# Neural-network predictions for known or invented materials (not simulated directly)

[ML-DFT-r2SCAN] amorphous Se-Ba (33 at.% Ba, balance Se) (remark: a learned potential made the glass): zero-frequency dielectric constant = 15.5
[ML-r²SCAN+rVV10] bilayer La2GeBr2 (remark: this method failed a lab check): W_sep = 0.204 J/m²
[ML-vdW-DF3-opt2] tetragonal BiAcOS2 in P4/nmm, no. 129: formation energy from the elements = -1.88 eV per atom
[ML-r²SCAN with hybrid band edges] amorphous Si0.8Zr0.2O2 on monolayer WSe2 (remark: a learned potential made the glass; this method failed a lab check): conduction band offset (barrier for electrons) = 1.97 eV
[ML-r²SCAN+rVV10 with HSE06 band edges] P-1 In4Sn3O12 (01-1) with an Im-3m Mo (110) overlayer (remark: this method failed a lab check): electron Schottky barrier = -0.64 eV
[ML-DFT-r2SCAN] orthorhombic K4V2O7 (potassium pyrovanadate) in P212121, no. 19, absolute temperature 300 K: phonon thermal conductivity of the isotopically pure crystal = 0.61 W/mK
[ML-HSE06 with spin–orbit coupling] Al0.125Ga0.875As0.8125P0.1875/Al0.75Ga0.25As0.5P0.5 interface (substrate: AlAs0.6875Sb0.3125(001)) (remark: this method failed a lab check): conduction band step from Al0.125Ga0.875As0.8125P0.1875 to Al0.75Ga0.25As0.5P0.5 = 0.00 eV
[ML-r²SCAN+rVV10] amorphous Hf-Sc-O (cation ratio Hf:Sc = 72:28) (remark: a learned potential made the glass): energy of formation = -3.76 eV per atom